formula  space group  case  functional  remark  result
Mn3Cr2  Im-3m, no. 229  (210) surface  an ML model of the study of adsorption in HSE06 (starting from r²SCAN+rVV10's structures)  -  CO adsorption energy (HSE06) -2.05 eV
SrMn2F6  Pnma  -  ML-r²SCAN+U  without LO-TO splitting  maximum zone-center phonon frequency (no LO-TO splitting) 453 1/cm
PdTe2/single-layer ZrS3 junction  -  -  ML-r²SCAN+rVV10 with HSE06 band edges  this method failed a lab check  n-type barrier height 0.25 eV
body-centered cubic rhenium  -  dilute In impurity  ML-DFT (r2SCAN)  -  enthalpy of dissolution of the solute from its elemental form 1.24 eV
SnAs2  C2/m, no. 12  -  ML-r²SCAN+rVV10  -  shear modulus G 20.4 GPa
Be8BI3F16  Imm2, no. 44  (130) surface  ML-DFT (r2SCAN)  -  surface energy per unit area 0.35 J m-2
Bi(0001)/single-layer antimonene junction  -  -  ML-r²SCAN+rVV10 with HSE06 band edges  this method failed a lab check  n-type barrier height 0.56 eV
Ca10Ni6Sn30Hg9  Cmcm, no. 63  (110) surface  ML-DFT (r2SCAN)  -  surface energy per unit area 0.57 J m-2
β-Ga0.5Al1.5O3–β-Al0.75In0.5Ga0.75O3 heterointerface, (010) orientation, at the in-plane lattice constant of β-Lu0.25In1.75O3  -  -  an ML model of a dielectric-dependent hybrid+SOC  this method failed a lab check  conduction-band edge of β-Al0.75In0.5Ga0.75O3 above that of β-Al1.5Ga0.5O3 -1.04 eV
LiRh2Au2In7  P-1, no. 2  (001) surface  ML-DFT (r2SCAN)  -  surface energy per unit area 0.78 J m-2
Si3Mn on top of a-SiO2  -  -  ML-DFT (r2SCAN)  a learned potential made the glass; this method failed a lab check  effective work function (EWF) 4.27 eV
CuZn(110)/single-layer PdSe2 junction  -  -  ML-r²SCAN+rVV10  -  Wad (unrelaxed) 1.86 J m-2
amorphous Ba57Si27Y12Ca4 oxide  -  -  ML-r²SCAN+rVV10  a learned potential made the glass  mass density 4.84 g/cm3
Rb2KTlCl6  P21/c  -  ML-r²SCAN+rVV10  -  shear modulus G 7.7 GPa
2L-NbBr3  -  -  ML-r²SCAN+rVV10  this method failed a lab check  separation work 0.215 J m-2
Fm-3m RbI(110) on P-31m BaSb2O6(10-12)  -  -  ML-r²SCAN+rVV10 with HSE06 band edges  -  valence-band edge of RbI above that of BaSb2O6 1.63 eV